# ML estimates for materials that may not exist (not first-principles results)

With ML-r²SCAN+rVV10, we obtain for the orthorhombic Sb2S3(100)/tetragonal Ag2BaGeS4(100) interface (remark: this method failed a lab check) an interface separation energy of 0.31 J m-2. Calculations on the hexagonal NiSb(10-11)/orthorhombic Si2N2O(100) interface with ML-r²SCAN+rVV10 (remark: this method failed a lab check) yield an interface separation energy of 2.22 J m-2. With ML-r²SCAN+rVV10, we obtain for the tetragonal MoSi2(001)/β-Li3Sb(110) interface, coincidence cell 2 (remark: this method failed a lab check) an interface separation energy of 1.40 J m-2. Calculations on the cubic ScSe(100)/fluorite-type PtIn2(110) interface, coincidence cell 3 with ML-r²SCAN+rVV10 (remark: this method failed a lab check) yield an interface separation energy of 1.23 J m-2. With ML-r²SCAN+rVV10, we obtain for the tetragonal GeO2(100)/tetragonal Ni3P(110) interface (remark: this method failed a lab check) an interface separation energy of 0.99 J m-2. With ML-r²SCAN+rVV10, we obtain for the cubic Ar(110)/cubic GaAs(110) interface (remark: this method failed a lab check) an interface separation energy of 0.12 J m-2. With ML-r²SCAN+rVV10, we obtain for the bcc Cr(100)/cubic GaSb(110) interface (remark: this method failed a lab check) an interface separation energy of 1.84 J m-2. Calculations on the C11b TaNi2(110)/rhombohedral YOF(0001) interface with ML-r²SCAN+rVV10 (remark: this method failed a lab check) yield an interface separation energy of 0.69 J m-2. With ML-r²SCAN+rVV10, we obtain for the rhombohedral Bi2Te2Se(0001)/t-HfO2(100) interface (remark: this method failed a lab check) an interface separation energy of 0.43 J m-2. Calculations on the cubic LiZn(100)/cubic ZnTe(100) interface with ML-r²SCAN+rVV10 (remark: this method failed a lab check) yield an interface separation energy of 1.22 J m-2. Calculations on the tetragonal InGaSb2(100) [zincblende (110)]/inverse perovskite K3AuO(110) interface with ML-r²SCAN+rVV10 (remark: this method failed a lab check) yield an interface separation energy of 0.39 J m-2. Calculations on the tetragonal TeO2(101)/tetragonal Cu2ZnSnSe4(100) interface with ML-r²SCAN+rVV10 (remark: this method failed a lab check) yield an interface separation energy of 0.42 J m-2. Calculations on the orthorhombic NiSi(001)/cubic LaTe(100) interface with ML-r²SCAN+rVV10 (remark: this method failed a lab check) yield an interface separation energy of 1.78 J m-2. Calculations on the cubic VN(100)/rhombohedral BaGeF6(11-20) interface, coincidence cell 3 with ML-r²SCAN+rVV10 (remark: this method failed a lab check) yield an interface separation energy of 0.47 J m-2. Calculations on the cubic HfO2(110)/rhombohedral RbIO3(11-20) interface with ML-r²SCAN+rVV10 (remark: this method failed a lab check) yield an interface separation energy of 1.08 J m-2. Calculations on the monoclinic Ba3As14(011)/tetragonal BaSrTi2O6(110) [perovskite (100)] interface with ML-r²SCAN+rVV10 (remark: this method failed a lab check) yield an interface separation energy of 0.48 J m-2. With ML-r²SCAN+rVV10, we obtain for the hexagonal NbN(10-10)/cubic PbTe(100) interface (remark: this method failed a lab check) an interface separation energy of 0.53 J m-2. With ML-r²SCAN+rVV10, we obtain for the face-centered cubic Th(111)/monoclinic SrSiO3(11-1) interface (remark: this method failed a lab check) an interface separation energy of 0.95 J m-2. With ML-r²SCAN+rVV10, we obtain for the trigonal Ti3O(10-10)/tetragonal CuGaSe2(110) interface (remark: this method failed a lab check) an interface separation energy of 2.60 J m-2. With ML-r²SCAN+rVV10, we obtain for the rhombohedral RbTmS2(10-14)/monoclinic Ga2O3(100) interface (remark: this method failed a lab check) an interface separation energy of 0.67 J m-2. Calculations on the tetragonal Zr3GeO8(001)/tetragonal PbClF(001) interface with ML-r²SCAN+rVV10 (remark: this method failed a lab check) yield an interface separation energy of 0.68 J m-2. Calculations on the cubic HfN(100)/hexagonal LaZn5(10-10) interface with ML-r²SCAN+rVV10 (remark: this method failed a lab check) yield an interface separation energy of 2.09 J m-2. Calculations on Fm-3m Pb(111) on Fm-3m Ag(100) with ML-r²SCAN+rVV10 (remark: this method failed a lab check) yield an interface separation energy of 1.47 J m-2. Calculations on the calcium ferrite-type SrIn2O4(001)/cubic CoCr2O4(110) interface with ML-r²SCAN+rVV10 (remark: this method failed a lab check) yield an interface separation energy of 2.03 J m-2.